A fitted model's guesses for materials that may not exist (not simulated directly):

Calculations on amorphous Al61Si39 oxynitride with 15% N with ML-DFT (r2SCAN) (remark: a learned potential made the glass) yield a total dielectric constant (electronic + ionic) of 7.30.
Calculations on triclinic CAs$_2$O$_5$ [#1] with ML-r2SCAN+rVV10 yield an effective mass of holes of 2.21 m0.
With ML-DFT (r2SCAN), we obtain for MnPrNbSe4 [Cm] a formation energy of -1.36 eV atom⁻¹.
Calculations on a-Si$_{0.82}$La$_{0.09}$B$_{0.09}$O$_{0.95}$N$_{0.64}$ with ML-r2SCAN+rVV10 (remark: a learned potential made the glass) yield a Young's modulus of 117 GPa.